ML-r2SCAN predicts that an Al$_3$Ag electrode on ZrO$_2$ (remark: a learned potential made the glass; this method failed a lab check) has an effective work function of 3.61 eV.

ML-r2SCAN predicts that monoclinic MgNa$_2$GeO$_4$ in Pc has a hole mass of 7.9 m_e.

ML-r2SCAN gives orthorhombic magnesium iridium silicide Mg$_2$Ir$_2$Si in Immm a formation energy of -0.62 eV per atom.

ML-r2SCAN with HSE06 band edges predicts that Pr on Cu's site in Cu2SiSe3 in Cc (remark: further charges may be stable; 4f levels left out) has a transition level above valence band (+1/0) of 0.94 eV.